Machine-learning estimates, not calculations

compound & theory & remark & work of separation [J/m²] \\
\hline
TiSi$_2$(001) [Fddd] on a Sr$_2$Ge(010) substrate & ML-predicted r²SCAN+rVV10 & this method failed a lab check: work of separation & 1.74 \\
FeAl$_3$Si$_2$(001) on a ScNiSb(100) substrate & ML-predicted r²SCAN+rVV10 & this method failed a lab check: work of separation & 2.6 \\
Pt$_2$Ge$_3$(100) on a MoGe$_2$(001) substrate & ML-predicted r²SCAN+rVV10 & - & 3.64 \\
P63/mmc Ho(10-11) on Pnma BaCO3(001) & ML-predicted r²SCAN+rVV10 & this method failed a lab check: work of separation & 1.1 \\
P42/mnm RuO2(110) on Fm-3m LaP(100) & ML-predicted r²SCAN+rVV10 & this method failed a lab check: work of separation & 1.93 \\
P-6m2 WN(10-10) on P63/mmc Ru2B3(10-12) & ML-predicted r²SCAN+rVV10 & - & 2.52 \\
CoSi$_2$(110) on a Li$_3$N(10-10) substrate & ML-predicted r²SCAN+rVV10 & this method failed a lab check: work of separation & 1.48 \\
TiH$_2$(101) on a ZrB$_{12}$(100) substrate & ML-predicted r²SCAN+rVV10 & - & 2.71 \\
Mo$_3$Ga(111) on a wurtzite CuI(10-10) substrate & ML-predicted r²SCAN+rVV10 & this method failed a lab check: work of separation & 2.08 \\
Nb$_5$Se$_4$(110) on a XeF$_3$(10-1) substrate & ML-predicted r²SCAN+rVV10 & this method failed a lab check: work of separation & 2.99 \\
Pa-3 PdSb2(100) on Cmcm NbB(010) & ML-predicted r²SCAN+rVV10 & - & 2.9 \\
CoAl(100) on a NiB(111) substrate & ML-predicted r²SCAN+rVV10 & - & 5.58 \\
V$_3$Si(111) on an InGaO$_3$(0001) substrate & ML-predicted r²SCAN+rVV10 & this method failed a lab check: work of separation & 2.81 \\
B$_6$P(10-11) on a CaZnF$_4$(101) substrate & ML-predicted r²SCAN+rVV10 & - & 1.87 \\
TiIr$_3$(110) on a CuGaS$_2$(101) substrate & ML-predicted r²SCAN+rVV10 & this method failed a lab check: work of separation & 2.27 \\
I4/m Nb5Te4(110) on R3c LiTaO3(11-20) & ML-predicted r²SCAN+rVV10 & this method failed a lab check: work of separation & 0.78 \\
Fm-3m Pt(111) on I4/mmm RbAgO(101) & ML-predicted r²SCAN+rVV10 & this method failed a lab check: work of separation & 1.11 \\
Mg(0001) on a ZrPtGe(100) substrate & ML-predicted r²SCAN+rVV10 & - & 2.16 \\
Ti$_3$AlC$_2$(0001) on a KSmS$_2$(0001) substrate & ML-predicted r²SCAN+rVV10 & this method failed a lab check: work of separation & 0.37 \\
CaMg$_2$Sb$_2$(0001) on an InP(111)B substrate & ML-predicted r²SCAN+rVV10 & - & 1.16 \\
P-31m PbSb2O6(11-20) on P212121 BaSiO3(001) & ML-predicted r²SCAN+rVV10 & - & 1.29 \\
TiAl$_3$(101) on a WSi$_2$(110) substrate & ML-predicted r²SCAN+rVV10 & - & 3.71 \\
Fm-3m InTe(110) on I4/m Ti5Te4(110) & ML-predicted r²SCAN+rVV10 & - & 0.59 \\
Lu(0001) on a ThN(100) substrate & ML-predicted r²SCAN+rVV10 & - & 2.23 \\
Bi(01-12) on a Cu$_2$O(110) substrate & ML-predicted r²SCAN+rVV10 & this method failed a lab check: work of separation & 1.08 \\
WC(10-11) on a CdGeAs$_2$(110) substrate & ML-predicted r²SCAN+rVV10 & this method failed a lab check: work of separation & 2.52 \\
Cu$_2$ZnSnS$_4$(100) on a CuAlS$_2$(110) substrate & ML-predicted r²SCAN+rVV10 & - & 0.57 \\
Fd-3m LiGa(111) on P-3m1 SrMg2As2(0001) & ML-predicted r²SCAN+rVV10 & this method failed a lab check: work of separation & 1.27 \\
CoSn(10-10) on a LiB$_3$O$_5$(210) substrate & ML-predicted r²SCAN+rVV10 & this method failed a lab check: work of separation & 0.96 \\
NbP(101) on a Ti$_5$Si$_4$(100) substrate & ML-predicted r²SCAN+rVV10 & - & 3.91 \\
GdAlO$_3$(100) on a CaF$_2$(110) substrate & ML-predicted r²SCAN+rVV10 & - & 1.69 \\
ZnCr$_2$O$_4$(100) on a BaSnO$_3$(100) substrate & ML-predicted r²SCAN+rVV10 & - & 2 \\